amorphous In58Ba18Ca12Ag12 oxide | ML-r2SCAN+rVV10 (remark: a learned potential made the glass) | tensile modulus 73 GPa
Zr3In4Ag6Po4 [Cm], (201) surface | ML-r2SCAN+rVV10 | specific surface energy 0.73 J/m^2
BiScO₃–SrHfO₃ heterointerface on KNbO₃(001) | an ML model of a dielectric-dependent hybrid + SOC (remark: this method failed a lab check) | electron barrier from BiScO₃ into SrHfO₃ 1.55 eV
solid solution of beryllium in titanium at a temperature of 400 K | ML-r²SCAN | ΔG_seg (bulk → GB) -0.39 eV
NaTlTa₂O₇ [Imma] | ML-r2SCAN+rVV10 | E_f -2.51 eV/atom
V₂Ru₅GaB₂(0001) surface [P-6m2] | ML-r²SCAN | specific surface energy 2.57 J/m^2
Fm-3m LiCl(100) on Fd-3m Ge(100) | ML-r2SCAN+rVV10 with HSE06 band edges | hole barrier from LiCl into Ge -3.87 eV
C₅H₉N₂O₄P [R-3] | ML-r2SCAN+U+rVV10 | bulk modulus K 16.8 GPa
SrCeN2 [P4/nmm], at 300 K | ML-r²SCAN | lattice thermal conductivity without isotope scattering 5.2 W/(m K)
Rh₂P/ZnO (000-1) metal-semiconductor junction | ML-r2SCAN with HSE06 band edges (remark: this method failed a lab check) | Ec − EF at the interface 0.40 eV
Sb(0001) on MgAl2O4(001) (spinel structure) | ML-r2SCAN+rVV10 with HSE06 band edges | Ec − EF at the interface 3.76 eV
hexagonal Pt₂B (0001) on cubic FeSi (110), fit 3 | ML-r2SCAN+rVV10 with HSE06 band edges (remark: this method failed a lab check) | Ec − EF at the interface 0.85 eV